| formula | symmetry | case | functional | remark | result |
|---|---|---|---|---|---|
| LaPO4 (lanthanum orthophosphate) | I41/a, No. 88 | (001)-oriented surface | ML-RPBE | - | adsorption energy of H by RPBE 1.5 eV |
| a-MgO–Bi2O3–Y2O3 (75.8 mol% MgO, 14.9 mol% Bi2O3, 9.3 mol% Y2O3) | - | - | ML-r²SCAN+rVV10 | a learned potential made the glass | formation energy -2.6 eV/atom |
| KTcS4 | I41/a | - | ML-r2SCAN | - | mean lattice thermal conductivity with one isotope of each element at 300 K by the Boltzmann equation in r2SCAN 0.6 W/(m K) |
| Zr2RhSb2 | P21/m, No. 11 | - | ML-r2SCAN | - | predicted band gap 0.0 eV |
| solid solution of fluorine in copper at a temperature of 850 K | - | - | ML-r2SCAN | - | free energy of segregation to grain boundaries -0.9 eV |
| Hf2TiN2(001) | Immm, No. 71 | - | ML-r2SCAN | - | surface energy 2.3 J/m² |
| SnF3 (100)/Cs2O (10-14) stack | - | - | ML-r²SCAN+rVV10 | this method failed a lab check | work of separation 1.0 J/m² |
| NbO on Si (110) | - | - | ML-r²SCAN with HSE06 band edges | this method failed a lab check | electron barrier 0.4 eV |
| NdAl3(BO3)4 (neodymium aluminum borate) | C2/c, No. 15 | - | ML-r2SCAN | without LO-TO splitting | highest zone-center phonon 1397 cm⁻¹ |
| Sc6AsSe3 | P21/m | - | ML-r2SCAN | - | formation energy -1.4 eV per atom |
| Sr2CoSbO6(100) | I4/mmm, No. 139 | from the bulk band edges | ML-r²SCAN+U | - | ionization energy 6.5 eV |
| ordered ZnSe0.25S0.75 | P1, No. 1 | - | ML-r²SCAN+rVV10 | without LO-TO splitting | highest zone-center phonon 324 cm⁻¹ |
| ZrTe3 on Si(110), with segregated Ga | - | - | ML-r²SCAN with HSE06 band edges | this method failed a lab check | electron barrier 0.5 eV |
| ML WS2 contacted by NiSi2 (110) | - | - | ML-r²SCAN+rVV10 with HSE06 band edges | this method failed a lab check | electron barrier 1.0 eV |
| SrLaGaZrO6 | Pc, No. 7 | - | ML-r2SCAN | - | formation energy -3.3 eV per atom |
| Co54W11B35 metallic glass (at.%) | - | - | ML-r2SCAN | a learned potential made the glass | formation energy 0.0 eV/atom |
| V3Ta on top of ZrO2, with 4.5 O/nm² at the interface | - | - | ML-r2SCAN | a learned potential made the glass; this method failed a lab check | effective work function 3.9 eV |
| Al (001)/Zr-terminated CaZrO3 (010) interface | - | - | ML-r²SCAN+rVV10 with HSE06 band edges | - | electron barrier 1.5 eV |
| BeIBr | P21/c, No. 14 | - | ML-r²SCAN+U+rVV10 | - | hole mass 3 m_e |
| Hf7Ta2Ti24B4N20 | Fm-3m, No. 225 | neutral nitrogen vacancy (VN), N-rich conditions | ML-r2SCAN | - | formation energy 2.7 eV |
| Cr (100)/TiGe2 (111) stack | - | - | ML-r²SCAN+rVV10 | this method failed a lab check | work of separation 2.7 J/m² |
| Cs3SrNbSiH14 | Cm | - | ML-r2SCAN | - | hole mass 4 m_e |
| Sr4Nb2O9 | P63/m | at 300 K | ML-r2SCAN | - | isotopically pure lattice thermal conductivity 1.5 W/(m K) |
| amorphous SiO2–HfO2 dielectric stack incorporating a layer of Ca–Tb–O with cation fractions of 75% Ca and 25% Tb | - | - | ML-r2SCAN | a learned potential made the glass; this method failed a lab check; the HfO2 is largely crystalline | threshold shift -0.77 V |